| compound | symmetry | case | theory | remark | result |
|---|---|---|---|---|---|
| Li3 S4 Si1 | #31 | - | ML-DFT-r2SCAN | - | volume-normalized absorption cross section of a small nanosphere in water (400–700 nm) 2.36 μm²/μm³ |
| Y2H4Te | R-3m | - | ML-r2SCAN shifted to the HSE06 gap | - | refractive index at 589 nm (E ⊥ c) 3.21 |
| Au3 Ga1 Os4 Y2 | #115 | - | ML-DFT-r2SCAN | - | reflection dip wavelength λ_dip 486 nm |
| Ga3 K3 Na1 O11 Ti3 | #143 | - | ML-r2SCAN shifted to the HSE06 gap | - | birefringence Δn at long wavelengths 0.089 |
| Gd1 Sc3 Se6 | #11 | Gd vacancy, defect formation energy minimized over growth conditions | ML-r2SCAN with HSE06 band edges | further charges may be stable | charge-state 0 formation energy (EF at the VB maximum) 1.86 eV |
| O4 Ra3 Sr1 | #65 | - | ML-DFT-r2SCAN | - | energy of zero-point lattice vibrations 29.1 meV atom⁻¹ |
| Ca4 Eu1 Fe1 | #187 | - | ML-DFT-r2SCAN | - | Fermi-level spin polarization magnitude 7.5 % |
| As2 Sr1 Zn2 | #164 | substitutional C on the As site | ML-DFT-HSE06 | further charges may be stable | acceptor level (0/1−) below Ec 1.10 eV |
| Bi4 Mg1 Se9 | #13 | - | ML-DFT-r2SCAN | - | average phonon frequency 114 1/cm |
| Cu1 La3 Si1 Te7 | #173 | - | ML-r2SCAN and r2SCAN+rVV10 | - | double refraction 0.034 |
| As2 Cu1 Ti1 | #129 | - | ML-DFT-r2SCAN | - | C66 64.9 GPa |
| Cl2 Co1 H8 N4 | #12 | - | ML-r2SCAN+rVV10 and HSE06 | - | electronic polarizability αe 13.9 Å³ per formula unit |
| Rh1 Sc2 Tc6 | #164 | - | ML-DFT-r2SCAN | - | volume-normalized absorption cross section of a small nanosphere in water (700–1350 nm) 2.90 μm²/μm³ |
| La1 Pd1 W1 | #74 | - | ML-DFT-r2SCAN | - | ωp,min 3.42 eV |
| Ga6 H13 In1 O3 | #1 | - | ML-r2SCAN+rVV10 shifted to the HSE06 gap | - | absorption threshold for vertical transitions at α = 1 μm⁻¹ 4.21 eV |
| Ba1 Ga1 La1 Pt1 | #36 | - | ML-DFT-r2SCAN | - | longitudinal speed of sound 2.74 km s⁻¹ |
| Ba2 Ca2 H5 K1 S4 Sr2 | #68 | - | ML-DFT-r2SCAN | - | gap to the next-higher conduction band 0.09 eV |
| Co1 Nb2 O6 | #136 | - | ML-r2SCAN+U and HSE06 | - | IR intensity of the most intense mode 4246 km/mol |
| Ge1 O4 Sr3 | #31 | - | ML-r2SCAN and r2SCAN+rVV10 | - | normal-incidence reflectance below the band gap 0.107 |
| Ag3 Sc1 | #194 | - | ML-DFT-r2SCAN | - | volume-normalized absorption cross section of a small nanosphere in water (400–700 nm) 24.9 μm²/μm³ |
| LiHgAsO4 | C2 | - | ML-DFT-r2SCAN | - | largest longitudinal piezoelectric stress constant 0.43 C/m2 |
| Al2 In1 Nb2 Ru9 Zr2 | #147 | - | ML-DFT-r2SCAN | - | first (lowest) plasmon energy 16.7 eV |
| Ca2 Mg1 Te3 | #71 | - | ML-r2SCAN shifted to the HSE06 gap + SOC | - | long-wavelength refractive index 2.56 |
| Tl6Ge2O7 | P-3 | - | ML-r2SCAN shifted to the HSE06 gap | - | refractive index at 589 nm (E ⊥ c) 2.44 |